Machine-learning estimates, not calculations

alpha-Al2O3 in R-3c, nearest-neighbour configuration of a single F atom replacing O and Fe occupying one Al site by ML-estimated HSE06 (remark: shallow levels aren't counted) -> 0/-1 level relative to the VBM 6.82 eV
silicon, Ag_Si-O_i pair by ML-HSE06 (remark: shallow levels aren't counted) -> +1/0 level, VBM-referenced 0.3 eV
bulk 2H-MoS2, calcium in place of one molybdenum atom paired with a nickel atom at an interstitial site by surrogate HSE06 -> binding energy for Ca_Mo(-2) + Ni_i(+1) → Ca_Mo–Ni_i(-1) 1.15 eV
β-Ga2O3, Zr occupying one Ga site directly beside Re occupying one Ga site by ML-HSE06 (remark: shallow levels aren't counted) -> +4/+3 ionization level above the VBM 1.13 eV
C-type Y2O3, Ag in place of one Y atom paired with an extra, interstitial O atom by ML-predicted HSE06 -> energy lowering upon pairing, Ag_Y(0) + O_i(+1) → Ag_Y–O_i(+1) 1.07 eV
zinc-blende GaAs in F-43m, Mo_Ga-Sn_Ga pair by ML-estimated HSE06 -> binding energy of the pair in charge state +2 -0.19 eV
SiC in F-43m, interstitially diffusing Co carrying total charge +3, 3C by ML-HSE06 -> migration enthalpy 3.53 eV
monoclinic ZrO2 in P21/c, first-neighbour pair formed by an extra Ni atom between lattice sites and the W-on-Zr substitution by surrogate HSE06 (remark: shallow levels aren't counted) -> location of ε(-1/-2) above the valence band edge 4.88 eV
w-AlN, Fe on Al's site next to Si on N's site by ML-estimated HSE06 -> charge-conserving binding energy for Fe_Al(0) + Si_N(-1) → Fe_Al–Si_N(-1) 0.86 eV
SnO2 in P42/mnm, Fe migration by the interstitial mechanism, rutile, charge +3 by ML-estimated r2SCAN -> migration energy 0.53 eV
polar orthorhombic HfO2, complex of a Ni atom occupying a Hf site and Si replacing a Hf atom by ML-estimated HSE06 -> fixed-charge binding energy (q = +1) 0.79 eV
α-quartz SiO2, extra, interstitial carbon atom beside hafnium replacing a silicon atom by ML-HSE06 -> binding energy of the complex formed via Hf_Si(0) + C_i(-2) → Hf_Si–C_i(-2) 1.37 eV
hafnon, HfSiO4, -2 state of S(O) diffusing via V(O) by surrogate r2SCAN -> diffusion barrier 4.44 eV
wurtzite GaN, Mo on Ga's site next to Si on Ga's site by surrogate HSE06 (remark: shallow levels aren't counted) -> ε(+2/+1) − E_V 2.02 eV
Hf0.5Zr0.5O2 in hafnia's polar orthorhombic form, with Hf and Zr in alternate (001) planes, Ta on Hf's site next to interstitial F by ML-estimated HSE06 -> neutral-state association energy 3.64 eV
bixbyite Sc2O3, Al substituting for Sc paired with Ga substituting for Sc by ML-predicted HSE06 (remark: shallow levels aren't counted) -> energy of the +1/0 transition above the valence band top 0.62 eV
rock-salt MgO, Na at a site normally held by Mg immediately neighbouring K occupying one Mg site by ML-estimated HSE06 -> neutral binding energy 0.97 eV
cubic In2O3, Ta at an In site next to an extra, interstitial Ni atom by ML-estimated HSE06 -> binding energy for E_F pinned at mid-gap -1.5 eV
bulk 2H-WSe2, Li-on-W substitution paired with a single O atom replacing Se at nearest-neighbour distance by ML-estimated HSE06 -> charge-conserving binding energy for Li_W(-2) + O_Se(0) → Li_W–O_Se(-2) 0.77 eV
beta-Si3N4, first-neighbour pair formed by Sn substituting for Si and Be at an interstitial site by ML-predicted HSE06 (remark: shallow levels aren't counted) -> transition level for 0/-2 relative to the VBM 4.83 eV